Estimates from a network trained on simulations for real and hypothetical materials.

When RbO(011) (Immm) covered by BaO2(110) (I4/mmm), coincidence cell 2 is calculated with ML-r²SCAN+rVV10 with HSE06 band edges, the valence-band offset (BaO2 minus RbO) is -1.2 eV.

We ran ML-r²SCAN+rVV10 with HSE06 band edges on ZnWO4(010) (P2/c) covered by Si2CN4(100) (Aea2) and found that its valence-band offset (Si2CN4 minus ZnWO4) is 1.6 eV.

We ran ML-r²SCAN+rVV10 with HSE06 band edges on CuGaS2(110) (I-42d) covered by ZnRh2O4(110) (Fd-3m) and found that its valence-band offset (ZnRh2O4 minus CuGaS2) is -0.5 eV.

We ran ML-r²SCAN+rVV10 with HSE06 band edges on BaTiO3(110) (P4mm) covered by GeO2(110) (P42/mnm) and found that its valence-band offset (GeO2 minus BaTiO3) is -0.2 eV.

When La4Ti3O12(10-14) (R-3) covered by Pb2OClF(010) (Cmme) is calculated with ML-r²SCAN+rVV10 with HSE06 band edges, the valence-band offset (Pb2OClF minus La4Ti3O12) is 0.1 eV.

When Cu2CdSiS4(110) (Pmn21) covered by LaAlO3(10-14) (R-3c) is calculated with ML-r²SCAN+rVV10 with HSE06 band edges, the valence-band offset (LaAlO3 minus Cu2CdSiS4) is -2.2 eV.

When AuBr(001) (P42/ncm) covered by KMgF3(110) (Pm-3m) is calculated with ML-r²SCAN+rVV10 with HSE06 band edges, the valence-band offset (KMgF3 minus AuBr) is -4.6 eV.

We ran ML-r²SCAN+rVV10 with HSE06 band edges on SrZnO2(001) (Pnma) covered by PbZrO3(001) (Pbam) and found that its valence-band offset (PbZrO3 minus SrZnO2) is 0.3 eV.

We ran ML-r²SCAN+rVV10 with HSE06 band edges on InGaP2(100) (P-4m2) [zincblende (110)] covered by CdZnTe2(100) (P-4m2) [zincblende (110)] and found that its valence-band offset (CdZnTe2 minus InGaP2) is 0.1 eV.

We ran ML-r²SCAN+rVV10 with HSE06 band edges on SrZn2As2(0001) (P-3m1) covered by CdSe(10-10) (P63mc) and found that its valence-band offset (CdSe minus SrZn2As2) is -1.0 eV.

We ran ML-r²SCAN+rVV10 with HSE06 band edges on AlAsO4(0001) (P3121) covered by NaF(100) (Fm-3m) and found that its valence-band offset (NaF minus AlAsO4) is -0.7 eV.

When R-3m SrCN2(01-12) on R-3m AgInO2(01-12) is calculated with ML-r²SCAN+rVV10 with HSE06 band edges, the valence-band offset (SrCN2 minus AgInO2) is -0.1 eV.

When BAs(110) (F-43m) covered by SrAs(10-10) (P-62m), coincidence cell 2 is calculated with ML-r²SCAN+rVV10 with HSE06 band edges, the valence-band offset (SrAs minus BAs) is -0.1 eV.

When KrF2(101) (I4/mmm) covered by KInTe2(211) (I4/mcm) is calculated with ML-r²SCAN+rVV10 with HSE06 band edges, the valence-band offset (KInTe2 minus KrF2) is 2.9 eV.

We ran ML-r²SCAN+rVV10 with HSE06 band edges on RbPrSe2(0001) (R-3m) covered by AlF3(0001) (R-3c) (remark: 4f levels left out) and found that its valence-band offset (AlF3 minus RbPrSe2) is -7.2 eV.

We ran ML-r²SCAN+rVV10 with HSE06 band edges on Si3N4(10-10) (P63/m) covered by CaS(100) (Fm-3m) and found that its valence-band offset (CaS minus Si3N4) is 0.3 eV.

We ran ML-r²SCAN+rVV10 with HSE06 band edges on F-43m ZnS(110) on P42/mnm GeO2(100) and found that its valence-band offset (ZnS minus GeO2) is 2.6 eV.

We ran ML-r²SCAN+rVV10 with HSE06 band edges on BaMg2Sb2(0001) (P-3m1) covered by SnO(001) (P4/nmm) and found that its valence-band offset (SnO minus BaMg2Sb2) is -0.2 eV.

We ran ML-r²SCAN+rVV10 with HSE06 band edges on ZnSe(100) (F-43m) covered by AgCl(110) (Fm-3m) and found that its valence-band offset (AgCl minus ZnSe) is -0.7 eV.

We ran ML-r²SCAN+rVV10 with HSE06 band edges on Si(110) (Fd-3m) covered by CuBSe2(110) (I-42d) and found that its valence-band offset (CuBSe2 minus Si) is -0.2 eV.

When Ca4Sb2O(001) (I4/mmm) covered by AlGaAs2(100) (P-4m2) [zincblende (110)] is calculated with ML-r²SCAN+rVV10 with HSE06 band edges, the valence-band offset (AlGaAs2 minus Ca4Sb2O) is -0.5 eV.

When BaSnO3(110) (Pm-3m) covered by LiBr(110) (Fm-3m), coincidence cell 2 is calculated with ML-r²SCAN+rVV10 with HSE06 band edges, the valence-band offset (LiBr minus BaSnO3) is 0.5 eV.

When Fm-3m SrCl2(111) on Fm-3m MgO(100) is calculated with ML-r²SCAN+rVV10 with HSE06 band edges, the valence-band offset (SrCl2 minus MgO) is -1.9 eV.

When R-3m NaLuS2(10-14) on Pnma YScO3(100) is calculated with ML-r²SCAN+rVV10 with HSE06 band edges, the valence-band offset (NaLuS2 minus YScO3) is 1.5 eV.

When MgV2O6(10-1) (C2/m) covered by SrTiO3(100) (Pm-3m) is calculated with ML-r²SCAN+rVV10 with HSE06 band edges, the valence-band offset (SrTiO3 minus MgV2O6) is 0.9 eV.

We ran ML-r²SCAN+rVV10 with HSE06 band edges on LaCrO3(100) (Pnma) covered by CaMnO3(010) (Pnma) and found that its valence-band offset (CaMnO3 minus LaCrO3) is -0.6 eV.

We ran ML-r²SCAN+rVV10 with HSE06 band edges on Pbam Ca2SnO4(010) on F-43m InP(111)A, fit 3 and found that its valence-band offset (Ca2SnO4 minus InP) is -2.3 eV.

We ran ML-r²SCAN+rVV10 with HSE06 band edges on MoSe2(0001) (P63/mmc) covered by MoO3(100) (Pnma) and found that its valence-band offset (MoO3 minus MoSe2) is -2.7 eV.

When LaAlO3(01-12) (R-3c) covered by Rb2HgO2(001) (I4/mmm), coincidence cell 3 is calculated with ML-r²SCAN+rVV10 with HSE06 band edges, the valence-band offset (Rb2HgO2 minus LaAlO3) is -0.3 eV.

When Ga3VSe4(100) (P-43m) covered by Sr3GeO(010) (Pnma) is calculated with ML-r²SCAN+rVV10 with HSE06 band edges, the valence-band offset (Sr3GeO minus Ga3VSe4) is 1.2 eV.

When R-3m CsICl2(11-20) on P42/mmc PtS(110) is calculated with ML-r²SCAN+rVV10 with HSE06 band edges, the valence-band offset (CsICl2 minus PtS) is -1.3 eV.

When P63mc CdS(10-10) on R-3 CaSnO3(0001) is calculated with ML-r²SCAN+rVV10 with HSE06 band edges, the valence-band offset (CdS minus CaSnO3) is 1.4 eV.